These calculated values have been blurred a little, so none is exact

monoclinic ZrO2, Sc occupying one Zr site in the first coordination shell of a single Ta atom replacing Zr by approximate HSE06 → binding energy (positive if they attract) (Sc_Zr(-1) + Ta_Zr(0) → Sc_Zr–Ta_Zr(-1)) 0.27 eV
SiO2 (P3221, no. 154), interstitial vanadium diffusion, α-quartz, q = +2, unpaired electrons: 3 by approximate r2SCAN → migration barrier Em in the [0 0 1] direction 0.64 eV
fluorite CaF2, vacancy of Ca next to interstitial F by approximate HSE06 → complex binding energy, v_Ca(-2) + F_i(0) → v_Ca–F_i(-2) 0.31 eV
rutile SnO2 (P42/mnm), In on the Sn site paired with a N_O substitution by approximate HSE06 (remark: N_O(+4) may not be converged; the host may rearrange around N_O(+4)) → fixed-charge binding energy for In_Sn(-1) + N_O(+4) → In_Sn–N_O(+3) 2.67 eV
C (Fd-3m), Hf migration by the interstitial mechanism, diamond-cubic, charge +1, unpaired electrons: 1 by approximate HSE06 (remark: In r2SCAN a form with the displaced host atom further from the guest, or the host further rearranged, lies up to 1.2 eV below the lowest compact form) → migration barrier (in all three dimensions) 2.85 eV
zircon-type HfSiO4, vacancy on the O sublattice in the first coordination shell of N substituting for O by approximate HSE06 → -1/-3 thermodynamic level (from VBM) 7.08 eV
zinc-blende AlAs (F-43m), vacancy on the Al sublattice with a single Te atom replacing As as its nearest neighbour by approximate HSE06 (remark: v_Al can rearrange into a lower defect) → energy released by the reaction Te_As(+1) + v_Al(-1) → Te_As–v_Al(0) 1.1 eV
hexagonal La2O3 (P-3m1), Sr on the La sublattice immediately neighbouring substitutional Y on the La site by approximate HSE06 → charge-neutral pair binding energy -0.13 eV